Surrogate-model predictions

Calculations on I4/mcm W5Si3(110) on P42/mnm MoO2(100) with ML-estimated r²SCAN+rVV10 yield a work of interfacial separation of 2.35 J m-2. With ML-estimated r²SCAN+rVV10, we obtain for tetragonal ZrSiS(001) on an orthorhombic SrZrO3(010) substrate (remark: this method failed a lab check: work of separation) a work of interfacial separation of 0.68 J m-2. With ML-estimated r²SCAN+rVV10, we obtain for hexagonal Zr3Al3C5(0001) on an orthorhombic Pd2B(101) substrate a work of interfacial separation of 3.14 J m-2. Calculations on orthorhombic Cr3C2(001) on a tetragonal AgAlSe2(101) substrate with ML-estimated r²SCAN+rVV10 (remark: this method failed a lab check: work of separation) yield a work of interfacial separation of 2.14 J m-2. Calculations on Cd(0001) in contact with Sc2O3(110) with ML-estimated r²SCAN+rVV10 (remark: this method failed a lab check: a work of adhesion's change between two substrates) yield a work of separation (WoS) of 0.67 J m-2. With ML-estimated r²SCAN+rVV10, we obtain for cubic YPt3(111) on a cubic Cu(110) substrate a work of interfacial separation of 3.39 J m-2. With ML-estimated r²SCAN+rVV10, we obtain for Sb(0001) in contact with Mo2N(001) (remark: this method has passed no lab check, and failed one on pairs that react) a work of separation (WoS) of 1.46 J m-2. Calculations on tetragonal ZrH2(101) on a cubic MgS(100) substrate with ML-estimated r²SCAN+rVV10 (remark: this method failed a lab check: work of separation) yield a work of interfacial separation of 0.67 J m-2. Calculations on hexagonal V2AlC(0001) on a tetragonal AgInSe2(101) substrate with ML-estimated r²SCAN+rVV10 (remark: this method failed a lab check: work of separation) yield a work of interfacial separation of 2.96 J m-2. Calculations on tetragonal ZrO2(001) on an orthorhombic Y3GaO6(110) substrate with ML-estimated r²SCAN+rVV10 yield a work of interfacial separation of 1.5 J m-2. With ML-estimated r²SCAN+rVV10, we obtain for cubic VH2(111) on an orthorhombic Cs2Se3(110) substrate (remark: this method failed a lab check: work of separation) a work of interfacial separation of 0.7 J m-2. With ML-estimated r²SCAN+rVV10, we obtain for Cu(111) in contact with LaAlO3(11−20) (remark: this method failed a lab check: a work of adhesion's change between two substrates) a work of separation (WoS) of 1.04 J m-2. Calculations on P41212 TeO2(110) on P-3m1 Pr2O2S(01-11) with ML-estimated r²SCAN+rVV10 yield a work of interfacial separation of 0.83 J m-2. Calculations on cubic LaMg3(100) on a cubic SrF2(110) substrate with ML-estimated r²SCAN+rVV10 (remark: this method failed a lab check: work of separation) yield a work of interfacial separation of 0.56 J m-2. Calculations on Y(0001) in contact with LaOCl(001) with ML-estimated r²SCAN+rVV10 (remark: this method failed a lab check: a work of adhesion's change between two substrates) yield a work of separation (WoS) of 0.76 J m-2. With ML-estimated r²SCAN+rVV10, we obtain for hexagonal La(0001) on a cubic NbIr3(111) substrate a work of interfacial separation of 3.68 J m-2. With ML-estimated r²SCAN+rVV10, we obtain for hexagonal Tc(10-10) on a tetragonal Ti2N(111) substrate a work of interfacial separation of 4.82 J m-2. With ML-estimated r²SCAN+rVV10, we obtain for orthorhombic CsCuO(100) on a cubic Y2Ti2O7(100) substrate a work of interfacial separation of 0.99 J m-2. Calculations on tetragonal CuBS2(110) on a tetragonal MgTa2O6(100) substrate with ML-estimated r²SCAN+rVV10 yield a work of interfacial separation of 0.3 J m-2. Calculations on cubic NdPt2(110) on a cubic Co(110) substrate with ML-estimated r²SCAN+rVV10 yield a work of interfacial separation of 3.4 J m-2. Calculations on Sr(001) in contact with Ta2Si(101) with ML-estimated r²SCAN+rVV10 (remark: this method has passed no lab check, and failed one on pairs that react) yield a work of separation (WoS) of 1.64 J m-2. Calculations on hexagonal WC(10-11) on a hexagonal BaNiO3(10-10) substrate with ML-estimated r²SCAN+rVV10 (remark: this method failed a lab check: work of separation) yield a work of interfacial separation of 1.98 J m-2. With ML-estimated r²SCAN+rVV10, we obtain for Pd(111) on Ru-ended RuSi(111) (caesium chloride structure) (remark: this method has passed no lab check, and failed one on pairs that react) a work of separation (WoS) of 3.61 J m-2. Calculations on hexagonal TaSi2(0001) on a hexagonal LaCu2(0001) substrate with ML-estimated r²SCAN+rVV10 yield a work of interfacial separation of 3.64 J m-2.